These calculated values have been blurred a little, so none is exact.

If approximate HSE is used for Cu as an interstitial at the interface of Si0.75Ge0.25 on Si(110) (1.19×10¹⁴ per cm²) (remark: the alloy is an ordered stand-in), the resulting interstitial energy in the silicon interior with respect to the main interface site is about -0.02 eV.
The approximate r²SCAN value of the energy on the P site in the fourth atomic layer of InP relative to the main interface site for Se in place of As or P at the interface of In0.5Al0.5As on InP(001) (1.43×10¹⁴ per cm²) is about -0.01 eV.
Within the approximate r²SCAN approximation, the relative energy (Ga site in bulk-like GaSb vs. main interface site) for the InAs/GaSb(001) heterostructure with an interfacial Ga atom replaced by Mn (1.33×10¹⁴ atoms/cm²) takes the value about -0.02 eV.
Turning to N in place of Ge or Si at the interface of Si0.75Ge0.25 on Si(001) (1.69×10¹⁴ per cm²) (remark: another sort of site lies lower; the alloy is an ordered stand-in; a nearly equal site gives another shift), the approximate HSE relative energy (Ge site in bulk-like Si0.75Ge0.25 vs. main interface site) amounts to about 0.04 eV.
The approximate r²SCAN value of the relative energy (Ga site in the 2nd atomic layer of GaAs vs. main interface site) for substitutional Be on the Al or Ga site at the AlAs/GaAs(001) heterointerface (1.56×10¹⁴ atoms/cm²) is 0.07 eV.
Property: energy of the substitutional solute in the first atomic layer on the Ge side, relative to the primary interface site; system: Ge on (110) Si with N substitution for either Ge or Si at the interface (1.59×10¹⁴ atoms/cm²) (remark: another sort of site lies lower); approximate r²SCAN value: 0.58 eV.
Modelling the Ge/Si(111) heterojunction with Cl incorporated interstitially at the interface (1.95×10¹⁴ atoms/cm²) (remark: another sort of site lies lower) with approximate HSE, one finds that the ΔE (interface interstitial minus main interface site) is 0.00 eV.
In the approximate r²SCAN description of substitutional Cd on the Al or Ga site at the Al0.25Ga0.75N/GaN(0001) heterointerface (2.85×10¹⁴ atoms/cm²), the energy on the Ga site in the fifth atomic layer of GaN relative to the main interface site is about 0.03 eV.
Turning to substitutional Zn on the Al or Ga site at the AlAs/GaAs(001) heterointerface (1.56×10¹⁴ atoms/cm²), the approximate r²SCAN relative energy (Al site in bulk-like AlAs vs. main interface site) amounts to about 0.22 eV.
In the case of In0.25Ga0.75As on GaAs(001) with F incorporated interstitially at the interface (1.56×10¹⁴ atoms/cm²), the interstitial site energy in the bulk-like region of GaAs, referenced to the main interfacial site from approximate r²SCAN is about 0.15 eV.
In approximate r²SCAN, the energy on the Ga site in the fourth atomic layer of GaAs relative to the main interface site associated with substitutional Zn on the Al or Ga site at the AlAs/GaAs(001) heterointerface (1.56×10¹⁴ atoms/cm²) is about 0.0 eV.
In the approximate HSE description of the Ge/Si(110) heterojunction with Cl incorporated interstitially at the interface (1.59×10¹⁴ atoms/cm²) (remark: another sort of site lies lower), the interstitial energy in the silicon interior with respect to the main interface site is 0.06 eV.
Method: approximate r²SCAN; property: interstitial energy in the silicon interior with respect to the main interface site; structure: interstitial Br at the Si/Si0.75Ge0.25(001) interface (1.66×10¹⁴ atoms/cm²) (remark: the alloy is an ordered stand-in); value: about 0.05 eV.
Q: What is the approximate r²SCAN relative energy (Ga site in the 2nd atomic layer of GaAs vs. main interface site) for substitutional Cd on the Ga or In site at the In0.5Ga0.5P/GaAs(001) heterointerface (1.56×10¹⁴ atoms/cm²)? A: about 0.03 eV.
For substitutional Zn on the Ga or In site at the In0.25Ga0.75N/GaN(0001) heterointerface (2.85×10¹⁴ atoms/cm²), the approximate r²SCAN relative energy (Ga site in bulk-like GaN vs. main interface site) is about 0.1 eV.
